Surrogate-model predictions

| Compound | Functional | Remark | Work of separation [J m⁻²] |
|---|---|---|---|
| Si(110) grown on KYS2(0001) | ML-estimated r²SCAN+rVV10 | - | 0.31 |
| P-3m1 HfS2(0001) on P4/nmm BaHBr(001) | ML-estimated r²SCAN+rVV10 | - | 0.27 |
| CoPt(101) grown on RuAs2(010) | ML-estimated r²SCAN+rVV10 | this method failed a lab check: work of separation | 2.55 |
| Mo3Si(100) grown on HoTe(100) | ML-estimated r²SCAN+rVV10 | - | 2.07 |